Every entry in this file is a machine-learned estimate of what the listed functional would return, not a calculated or measured result. Some random noise has been added.

For reference, the ML-estimated r2SCAN segregation energy (negative when the best interface site is more stable than a site inside the semiconductor) for an extra scandium atom between lattice sites at the interface between Rh3Se8 and Si(001) (remark: an idealized interface) is about -3.5 eV.
The ML-estimated r2SCAN value of the minimum segregation energy (interface minus semiconductor interior, at the most favourable site) for zirconium at an interstitial site at the interface of amorphous Ge0.3Si0.7O2 on Si(001) (remark: an idealized interface; a learned potential made the glass) is -2.8 eV.
The ML-estimated r2SCAN segregation energy (minimum dopant energy over interface sites minus its energy within the semiconductor) for the Ge_Si substitutional defect at the boundary between Si(111) and a film of Re (remark: an idealized interface) is about -0.1 eV.
ML-estimated r2SCAN predicts the bulk-to-interface segregation energy for iron at an interstitial site at the boundary between Si(001) and a film of Lu (remark: an idealized interface) to be -2.6 eV.
Evaluating the minimum segregation energy (interface minus semiconductor interior, at the most favourable site) for interstitial oxygen at the junction of PdSi (MnP type) and Ge(001) (remark: an idealized interface) with ML-estimated r2SCAN gives -0.39 eV.
The ML-estimated r2SCAN result for the bulk-to-interface segregation energy of bismuth at a site normally held by Ge at the plane of contact between amorphous Sc0.9Si0.1O1.55 and Ge(001) (remark: an idealized interface; a learned potential made the glass) is -0.3 eV.
According to ML-estimated r2SCAN, the segregation energy (final minus initial energy as the dopant leaves the semiconductor interior for the best interface site) for the Te_Ge substitutional defect sitting between the VSi2 (CrSi2 type) film and the Ge(111) surface (remark: an idealized interface) equals -2.1 eV.
The short answer is that the ML-estimated r2SCAN segregation energy (final minus initial energy as the dopant leaves the semiconductor interior for the best interface site) for an extra molybdenum atom between lattice sites at the buried interface of Re2P-covered Si(001) (remark: an idealized interface) is -2.8 eV.
The ML-estimated r2SCAN bulk-to-interface transfer energy (dopant energy at the best interface site minus that in the semiconductor) for carbon at a site normally held by Ge at the interface of Ge(001) with an overlayer of LaGa2 (remark: an idealized interface) is -0.27 eV.
Method: ML-estimated r2SCAN; property: segregation energy; structure: phosphorus on a host lattice site at the plane of contact between Sc5Si3 and SiGe(001) (remark: an idealized interface); value: -2.0 eV.
For the Co (hcp)/Ge(110) interface with aluminum occupying one Ge site (remark: an idealized interface), the interface segregation energy (lowest-energy interface site minus semiconductor bulk site) expected from ML-estimated r2SCAN is -0.81 eV.
The value we adopt for the ML-estimated r2SCAN segregation energy (final minus initial energy as the dopant leaves the semiconductor interior for the best interface site) of the Ga_Si substitutional defect sitting between the amorphous Zr0.9Y0.1O1.95 film and the Si(001) surface (remark: an idealized interface; a learned potential made the glass) is 0.0 eV.
